Rough figures, taken from calculations and perturbed at random.

Method: approximate HSE06 with spin–orbit coupling; property: shift of the electron barrier; structure: Ga in a void of the film (site 1, with 4 Ge as neighbours) at a contact of amorphous Ti0.50Ge0.50 on Ge, sample 4; value: about -0.27 eV.
Next is the Ru (11-24) grain boundary (structure 2) with S at interstitial site 2, where approximate r2SCAN meta-GGA puts the segregation energy per defect at about -2.71 eV.
If approximate HSE06 hybrid DFT is used for a lithium–nitrogen defect pair (Li_Zn–N_Se) in ZnSe (remark: the host may rearrange around Li_Zn–N_Se(+1)), the resulting metastable transition level below conduction band (+1/0) is 1.48 eV.
What does approximate r2SCAN with HSE06 band edges give for the electron barrier of a ScSi contact on GaN(10-10) (remark: this method failed its lab check)? about 1.10 eV.
Estimated segregation energy (from the interior of InP) for substitutional Fe on the Ga or In site at the In0.5Ga0.5As/InP(001) heterointerface (1.43 × 10¹⁴ atoms per square centimeter) (approximate r2SCAN meta-GGA): 0.0 eV.
We report the approximate r2SCAN meta-GGA lowest energy found relative to the nearest pair (charge 0, 3.55 Å apart) for a fluorine–lanthanum defect pair (F_O–La_Hf) in HfZrO4 (Pc, #7, ordered alloy structure) as 0.06 eV.
The approximate PBE0 transition level above valence band (+1/0) for N on O's site next to interstitial Li in β-Ga2O3 (C2/m) is about 1.98 eV.
Checked the approximate r2SCAN meta-GGA upper bound on the migration barrier (in all three dimensions) for diffusion of titanium-site ruthenium via titanium vacancies in C54 TiSi2 (Fddd, #70) and got about 4.84 eV.
As for a silicon–titanium defect pair (Si_Al–Ti_Al) in alpha-Al2O3 (R-3c, #167), the binding energy (positive if they attract) (between neutral defects) with approximate HSE06 hybrid DFT comes out at about 1.42 eV.
The short answer is that the approximate HSE06 hybrid DFT binding energy (positive if they attract) (between neutral defects) for an aluminum–iron defect pair (Al_Si–Fe_i) in Si is about 1.6 eV.
If approximate HSE06 hybrid DFT is used for an indium–nitrogen defect pair (In_Ga–N_i) in GaN, the resulting binding energy (positive if they attract) (In_Ga(0) + N_i(+2) → In_Ga–N_i(+2)) is -0.08 eV.
In approximate r2SCAN meta-GGA, the binding energy (positive if they attract) (F_O(+1) + Nb_Ti(+1) → F_O–Nb_Ti(+2)) associated with a fluorine–niobium defect pair (F_O–Nb_Ti) in tetragonal SrTiO3 (I4/mcm, #140) (remark: sensitive to the host's soft mode; the perfect host can distort, which the reference lacks) is -0.2 eV.
For the electron barrier for a MoN contact on O-terminated diamond(111) (remark: this method failed its lab check), the approximate r2SCAN with HSE06 band edges value is about 2.77 eV.
